Crystal, Space group, Theory, Effective mass of holes [m_0]
Tl3MnF6, "C2/m, No. 12", ML-r2SCAN+U, 3.10
AgSn(C2O4)F·H2O, P-1, ML-r2SCAN+rVV10, 3.20
KRb2BSe3, P21/m, ML-r2SCAN+rVV10, 1.94
C16H11NOS2, "P-1, No. 2", ML-r2SCAN+rVV10, 6.8
MnV3(TeO4)6, "P1, No. 1", ML-r2SCAN+U, 12.5
Mn2Nb2SbC3O14, "R-3m, No. 166", ML-r2SCAN+U, 6.0
Sr8Sb5At, "I-4, No. 82", ML-r2SCAN+rVV10, 0.59
CsLaSe2, R-3m, ML-r2SCAN+rVV10, 1.15
Sc3CBr5, "P-1, No. 2", ML-r2SCAN+rVV10, 1.52
Sr2H2Se, "P-3m1, No. 164", ML-r2SCAN+rVV10, 0.60
BaZnTi2O6, "C2/c, No. 15", ML-DFT-r2SCAN, 2.96
MgBr2I, "Amm2, No. 38", ML-r2SCAN+U+rVV10, 1.13
Cs2BaHfSe4, "P2/m, No. 10", ML-r2SCAN+rVV10, 0.73
In3SeCl7, "Cm, No. 8", ML-r2SCAN+rVV10, 3.9
C12H16N2O4S, "C2, No. 5", ML-r2SCAN+rVV10, 10.3
C15H14ClCuN3O6, "P-1, No. 2", ML-r2SCAN+rVV10, 16.9
Mg7NiO8, "P4/nmm, No. 129", ML-r2SCAN+U, 2.89
Mg6Sn2Ge, Immm, ML-DFT-r2SCAN, 0.294
CdUCuO6, P-31c, ML-r2SCAN+U, 3.12
RhPS, I41md, ML-r2SCAN+rVV10, 0.47
clinopyroxene CaMgGe2O6, -, ML-DFT-r2SCAN, 3.8
RaHfB2Se6, "P1, No. 1", ML-DFT-r2SCAN, 1.14
RbNa2SbS4, "I-42m, No. 121", ML-r2SCAN+rVV10, 2.47
Ba3AlO4F, "P-1, No. 2", ML-DFT-r2SCAN, 4.7